Crystal; Symmetry; Method; Static k value
BaCa3Bi2P2O12; R-3, no. 148; ML-r²SCAN; 23.3
Sc3InO6; Cmc21; ML-r²SCAN; 22.5